Rough figures, taken from calculations and perturbed at random

- monoclinic HfO2, C_O-Li_i: approximate HSE06 (remark: the host may rearrange around C_O–Li_i(+7); C_O–Li_i(+7) may not be converged; the host may rearrange around C_O(+6); C_O(+6) may not be converged) pair binding energy (positive = bound) for (C_O-Li_i)[7+] formed from C_O[6+] + Li_i[+] -0.64 eV